1. amorphous 64.9BaO–28.4Sc2O3–6.8B2O3 (mol%): ML-r2SCAN+rVV10 (remark: a learned potential made the glass) density 4.66 g/cc
2. LiCuGe2Cl6 (space group R-3), (01-12) surface: ML-r2SCAN surface energy γ 0.08 J/m^2
3. Ta-Fe-Os-Al compound TaFeOsAl (space group F-43m), neutral V_Fe center, Fe-rich: ML-r2SCAN defect formation enthalpy ΔHf 1.39 eV
4. In0.9375Al0.0625As0.6875Sb0.3125/Al0.5Ga0.5As0.75P0.25, coherently strained to (001)-oriented InP: ML-HSE06 + spin-orbit coupling (remark: this method failed a lab check) ΔEc (second layer relative to the first layer) 0.59 eV